Output of a DFT surrogate for real and hypothetical materials.

Calculations on Tm3O4Cl in Cmcm with ML-r2SCAN (remark: without LO-TO splitting) yield a highest optical phonon frequency at Γ of 640 cm⁻¹.

With ML-r2SCAN, we obtain for CsSrH2F in P4/mmm (remark: without LO-TO splitting) a highest optical phonon frequency at Γ of 887 cm⁻¹.

Calculations on YCu3Ge2 in Pmmn with ML-r2SCAN (remark: without LO-TO splitting) yield a highest optical phonon frequency at Γ of 255 cm⁻¹.

With ML-r2SCAN, we obtain for Sr3MgAl8Si3Ni7 in R-3m (remark: without LO-TO splitting) a highest optical phonon frequency at Γ of 425 cm⁻¹.

Calculations on Zr2(CN2)N2 in P21/c with ML-r2SCAN (remark: without LO-TO splitting) yield a highest optical phonon frequency at Γ of 2007 cm⁻¹.

Calculations on SrY2O4 (strontium yttrate) in Fd-3m with ML-r2SCAN (remark: without LO-TO splitting) yield a highest optical phonon frequency at Γ of 561 cm⁻¹.

Calculations on Ag6CaF12 in R-3 with ML-r2SCAN+U (remark: without LO-TO splitting) yield a highest optical phonon frequency at Γ of 450 cm⁻¹.

With ML-r2SCAN, we obtain for Ni2GaO2N in Cmc21 (remark: without LO-TO splitting) a highest optical phonon frequency at Γ of 770 cm⁻¹.

Calculations on Ca2Hf2MgTi4Pd27 in P4/mmm with ML-r2SCAN (remark: without LO-TO splitting) yield a highest optical phonon frequency at Γ of 256 cm⁻¹.

Calculations on Zr4Ir5 in I4/mmm with ML-r2SCAN (remark: without LO-TO splitting) yield a highest optical phonon frequency at Γ of 224 cm⁻¹.

Calculations on Sc4Ge2O in I4/mmm with ML-r2SCAN (remark: without LO-TO splitting) yield a highest optical phonon frequency at Γ of 475 cm⁻¹.

With ML-r2SCAN, we obtain for Li4O(O2) in Pnma (remark: without LO-TO splitting) a highest optical phonon frequency at Γ of 823 cm⁻¹.

With ML-r2SCAN, we obtain for ThSiAgPO3 in C2/m (remark: without LO-TO splitting) a highest optical phonon frequency at Γ of 963 cm⁻¹.

With ML-r2SCAN, we obtain for CaMgTaN3 in Cmc21 (remark: without LO-TO splitting) a highest optical phonon frequency at Γ of 866 cm⁻¹.

With ML-r2SCAN, we obtain for ZrIrRhAl in F-43m (remark: without LO-TO splitting) a highest optical phonon frequency at Γ of 268 cm⁻¹.

With ML-r2SCAN, we obtain for ordered AgGa0.5In0.5O2 in P-3m1 (remark: without LO-TO splitting) a highest optical phonon frequency at Γ of 670 cm⁻¹.

Calculations on RbNa2AsS4 in I-42m with ML-r2SCAN+rVV10 (remark: without LO-TO splitting) yield a highest optical phonon frequency at Γ of 395 cm⁻¹.

With ML-r2SCAN, we obtain for TlZnGeS3 in Cmcm (remark: without LO-TO splitting) a highest optical phonon frequency at Γ of 369 cm⁻¹.

With ML-r2SCAN+rVV10, we obtain for CaCd4S5 in P-6m2 (remark: without LO-TO splitting) a highest optical phonon frequency at Γ of 332 cm⁻¹.

Calculations on Rb2NaLiS2 in P-3m1 with ML-r2SCAN+rVV10 (remark: without LO-TO splitting) yield a highest optical phonon frequency at Γ of 357 cm⁻¹.

Calculations on Rb2Te (dirubidium telluride) in Pnma with ML-r2SCAN+rVV10 (remark: without LO-TO splitting) yield a highest optical phonon frequency at Γ of 112 cm⁻¹.

With ML-r2SCANh, we obtain for Hg2NbVO6 in P1 (remark: without LO-TO splitting) a highest optical phonon frequency at Γ of 948 cm⁻¹.

With ML-r2SCAN, we obtain for Y2TiS5 in Cc (remark: without LO-TO splitting) a highest optical phonon frequency at Γ of 379 cm⁻¹.

Calculations on Li2Si3O7 (lithium trisilicate) in Cmc21 with ML-r2SCAN (remark: without LO-TO splitting) yield a highest optical phonon frequency at Γ of 1208 cm⁻¹.

With ML-r2SCAN, we obtain for InZr2SiN5 in C2/c (remark: without LO-TO splitting) a highest optical phonon frequency at Γ of 906 cm⁻¹.

With ML-r2SCAN, we obtain for YZn4Ge2 in P63/mmc (remark: without LO-TO splitting) a highest optical phonon frequency at Γ of 238 cm⁻¹.

With ML-r2SCAN+rVV10, we obtain for Ag2HgSnTe2S2 in C2 (remark: without LO-TO splitting) a highest optical phonon frequency at Γ of 322 cm⁻¹.

With ML-HSE06, we obtain for Ba3Si2B6Sb2As in Ccce (remark: without LO-TO splitting) a highest optical phonon frequency at Γ of 999 cm⁻¹.

With ML-r2SCAN, we obtain for K2BaMn2H14 in P1 (remark: without LO-TO splitting) a highest optical phonon frequency at Γ of 2095 cm⁻¹.

With ML-r2SCAN+U, we obtain for BaMn2(PO4)3 in C2 (remark: without LO-TO splitting) a highest optical phonon frequency at Γ of 1171 cm⁻¹.

With ML-r2SCAN+rVV10, we obtain for Cs7LiHBr7 in P21/m (remark: without LO-TO splitting) a highest optical phonon frequency at Γ of 555 cm⁻¹.

With ML-r2SCAN+rVV10, we obtain for ordered KLi2As0.5P0.5 in P-1 (remark: without LO-TO splitting) a highest optical phonon frequency at Γ of 443 cm⁻¹.